CaNi₂P₂O₈ (20-3) (space group C2)
functional: ML-r2SCAN+U
ionization potential: 7.0 eV

YIr deposited on BP(110)
functional: ML-r2SCAN with HSE06 band edges
remark: this method failed a lab check
electron barrier: 1.3 eV

Rb₃KO₂ (space group I4₁/amd)
functional: ML-DFT (r2SCAN)
static dielectric constant: 11

Pt₃Cd₃Nb₁₂Mg₈O₄₇ (space group Cmcm)
functional: ML-hybrid DFT (HSE06)
electronic permittivity: 4.4